Compound; Symmetry; Case; Theory; Remark; Defect formation energy at mid-gap [eV]
zinc vanadium oxide (Zn2V2O7); C2/c; Cr(V) defect, in the growth that favours it most; ML-r2SCAN with HSE06 band edges; further charges may be stable; 0.49
lithium gallium tungsten oxide (LiGaW2O8); P2/c; Sn(Ga) defect, in the growth that favours it most; ML-r2SCAN with HSE06 band edges; further charges may be stable; -0.52
AgAuAl2O4; P-6m2; Au vacancy, in the growth that favours it most; ML-r2SCAN with HSE06 band edges; further charges may be stable; 0.33
Mg2OSe2Zn; Cmc21; H(i) defect, in the growth that favours it most; ML-r2SCAN with HSE06 band edges; further charges may be stable; 1.32
As2O7Zn2; C2/c; N(O) defect, in the growth that favours it most; ML-r2SCAN with HSE06 band edges; further charges may be stable; 4.00
strontium cadmium arsenide (Sr2Cd2As3); C2/m; v(Cd) defect, in the growth that favours it most; ML-r2SCAN+rVV10 with HSE06 band edges; further charges may be stable; 0.83
enargite-type Cu3PSe4; -; I(Se) defect, in the growth that favours it most; ML-r2SCAN with HSE06 band edges; further charges may be stable; 1.96
BaO9Te4; C2/c; La(Te) defect, in the growth that favours it most; ML-r2SCAN with HSE06 band edges; further charges may be stable; 1.33